rhombohedral GaTlCl4 (R32, #155) by an ML model of a calculation of effective masses (r²SCAN on HSE06's structure, without spin-orbit coupling) => ⟨m_h*⟩ 3.1 m0
monoclinic La2SiP2 (P21/c, #14) by ML-r²SCAN+rVV10 => hole eff. mass 0.8 m0
triclinic Rb2SnSeS2 (P-1, #2) by ML-r²SCAN+rVV10 => hole eff. mass 3.2 m0
orthorhombic Ca(SLaI)2·2H2O (Pnma, #62) by ML-r²SCAN+rVV10 => hole eff. mass 1.7 m0
monoclinic K3Sc3In4Br16 (P21, #4) by ML-HSE06 with spin-orbit coupling where it matters, averaged at 300 K, over all directions => average hole effective mass (HSE06) 4 m0
tetragonal Na4HgI4 (I4/m, #87) by ML-r²SCAN+rVV10 => hole eff. mass 2.7 m0
monoclinic HgZn2Te2I2 (P2, #3) by ML-r²SCAN+rVV10 => hole eff. mass 0.6 m0
Cd2SnPtF12 (Fm-3m) by ML-r2SCAN meta-GGA => hole eff. mass 6 m0
BTe2F3 (C2/c) by ML-r²SCAN+rVV10 => hole eff. mass 0.6 m0
triclinic C13H17ClN2O (P-1, #2) by ML-r²SCAN+rVV10 => hole eff. mass 10 m0
monoclinic C14H16B2FeO4 (C2/m, #12) by ML-r²SCAN+rVV10 => hole eff. mass 28 m0
monoclinic Ta2SbO7 (P21, #4) by ML-r²SCAN+rVV10 => hole eff. mass 5 m0
monoclinic KSc(NH2)4 (C2/c, #15) by ML-r2SCAN meta-GGA => hole eff. mass 6 m0
monoclinic Na3Sr2PaO6 (C2, #5) by ML-r2SCAN meta-GGA => hole eff. mass 5 m0
monoclinic YH4Ni(HCO2)Cl2 (C2/c, #15) by ML-r²SCAN+U+rVV10 => hole eff. mass 4 m0
triclinic NaTi3Cr5Ga4O22 (P-1, #2) by ML-r²SCAN+U => hole eff. mass 4 m0